A fitted model's guesses for real and hypothetical materials:

As3SbSe6 [P-1] by ML-r2SCAN+rVV10 => average lattice thermal conductivity κL at room temperature without isotope scattering (Boltzmann transport equation, r2SCAN) 0.82 W/mK
Al2Si2O7 [Fdd2], at 300 K by ML-r²SCAN => κL (isotopically pure) 18.9 W/mK
LaPrHg3P8 [C2/c], calculated at 300 K by ML-r²SCAN => κL (isotopically pure) 1.91 W/mK
Mg8Cd4Zn3SnS16 [I-4m2] by ML-r²SCAN => average lattice thermal conductivity κL at room temperature without isotope scattering (Boltzmann transport equation, r2SCAN) 4.1 W/mK
RaTi6O13 [P-1] by ML-r²SCAN => average lattice thermal conductivity κL at room temperature without isotope scattering (Boltzmann transport equation, r2SCAN) 2.51 W/mK
Al2Sn2TeW2O14 [P-31m], calculated at 300 K by ML-r²SCAN => κL (isotopically pure) 7.7 W/mK
Ta2MoO7 [Cm], calculated at 300 K by ML-r2SCAN+U => κL (isotopically pure) 10.0 W/mK
Mg3GeO5 [P6_3mc] by ML-r²SCAN => average lattice thermal conductivity κL at room temperature without isotope scattering (Boltzmann transport equation, r2SCAN) 7.8 W/mK
Na2TiO3 [Pnma], temperature: 300 by ML-r²SCAN => average lattice thermal conductivity κL at room temperature without isotope scattering (Boltzmann transport equation, r2SCAN) 4.3 W/mK
LaO2 [P-1], calculated at 300 K by ML-r²SCAN => κL (isotopically pure) 3.8 W/mK
Cu3TaSe3S [R3m], calculated at 300 K by ML-r²SCAN => κL (isotopically pure) 5.0 W/mK
AgWAsO6 [P-31c], at 300 K by ML-r2SCAN+rVV10 => κL (isotopically pure) 2.38 W/mK
ordered MgSn0.5Ge0.5As2 [P222_1] by ML-r²SCAN => average lattice thermal conductivity κL at room temperature without isotope scattering (Boltzmann transport equation, r2SCAN) 11.8 W/mK
BiRuSe [P21/c] by ML-r2SCAN+rVV10 => average lattice thermal conductivity κL at room temperature without isotope scattering (Boltzmann transport equation, r2SCAN) 13.5 W/mK
Sr3Fe2O6 [I4/mmm], calculated at 300 K by ML-r²SCAN => κL (isotopically pure) 5.1 W/mK
Li9AlGa2As6 [I4/mmm] by ML-r²SCAN => average lattice thermal conductivity κL at room temperature without isotope scattering (Boltzmann transport equation, r2SCAN) 1.70 W/mK